# Predictions of a model fitted to DFT for real and hypothetical materials (not simulated directly)

With ML-r2SCAN, we obtain for Sr2Ca4ZnGe3Pt5 (P2/m) a formation energy of -0.93 eV atom⁻¹.

With ML-HSE06+D3, we obtain for KTiNH5 (P2_1/c, No. 14) a formation energy of -0.47 eV atom⁻¹.

Calculations on AlGeI5 (Cc) with ML-r2SCAN+rVV10 yield a formation energy of -0.55 eV atom⁻¹.

With ML-r2SCAN, we obtain for Al2CdGa2S7 (P-3m1) a formation energy of -0.94 eV atom⁻¹.

With ML-r2SCANh, we obtain for Zn16Sn16O47Se (P1, No. 1) a formation energy of -1.71 eV atom⁻¹.

With ML-r2SCAN+rVV10, we obtain for Sr7Hg3Ge7Bi16P4 (Fm-3m, No. 225) a formation energy of -0.37 eV atom⁻¹.

With ML-r2SCAN, we obtain for TaRh5In4 (P4/mmm, No. 123) a formation energy of -0.49 eV atom⁻¹.

With ML-r2SCAN, we obtain for RbNaIn2H8 (R-3m, No. 166) a formation energy of -0.09 eV atom⁻¹.

Calculations on Ce5C6Br3 (C2/m, No. 12) with ML-r2SCAN yield a formation energy of -1.01 eV atom⁻¹.

With ML-r2SCAN, we obtain for Co2NiIr (Cmcm, No. 63) a formation energy of 0.01 eV atom⁻¹.

With ML-r2SCAN, we obtain for Am2Mn2O7 (Fd-3m, No. 227) a formation energy of -2.66 eV atom⁻¹.

With ML-r2SCAN, we obtain for La12Ni5Bi (Immm, No. 71) a formation energy of -0.30 eV atom⁻¹.

Calculations on YAsS (Cmc2_1, No. 36) with ML-r2SCAN+rVV10 yield a formation energy of -1.80 eV atom⁻¹.

With ML-r2SCAN, we obtain for Mn2PtN (P6_3/mmc, No. 194) a formation energy of -0.55 eV atom⁻¹.

Calculations on HfCoZn3 (Cmcm, No. 63) with ML-r2SCAN+rVV10 yield a formation energy of -0.19 eV atom⁻¹.

With ML-r2SCAN+rVV10, we obtain for C18H6Y3O12 (P-1, No. 2) a formation energy of -1.15 eV atom⁻¹.

With ML-r2SCANh, we obtain for potassium hexafluorovanadate(V) (KVF6) (R-3m, No. 166) a formation energy of -3.14 eV atom⁻¹.

Calculations on YAuZn11 (R-3m, No. 166) with ML-PBEsol yield a formation energy of -0.24 eV atom⁻¹.

Calculations on Y3Sb8Al3 (Immm, No. 71) with ML-r2SCAN yield a formation energy of -0.50 eV atom⁻¹.

Calculations on Mg14ZnAlO16 (Pmmm, No. 47) with ML-r2SCAN yield a formation energy of -2.83 eV atom⁻¹.

Calculations on Y6PdSi2 (Immm) with ML-r2SCAN yield a formation energy of -0.62 eV atom⁻¹.

Calculations on ZnSi2Bi2 (P3, No. 143) with ML-r2SCAN+rVV10 yield a formation energy of 0.12 eV atom⁻¹.

With ML-r2SCAN+rVV10, we obtain for Zn(OCN)2 (C2) a formation energy of -0.61 eV atom⁻¹.

Calculations on AuBi2 (C222, No. 21) with ML-r2SCAN+rVV10 yield a formation energy of 0.03 eV atom⁻¹.